Compound & Space group & Method & Hole effective mass [m0] \\
\hline
ordered Ba$_{0.5}$Sr$_{1.5}$Fe$_2$Sb$_4$O$_{11}$ & P-1 & ML-r2SCAN+U & 13.0 \\
Se$_{10}$H$_{12}$N$_4$O & P2/c & ML-r2SCAN+rVV10 & 1.89 \\
double perovskite Ba$_2$GdRuO$_6$ & - & ML-r2SCAN & 2.41 \\
Sn3As4 & P-43m & ML-r2SCAN+rVV10 & 0.43 \\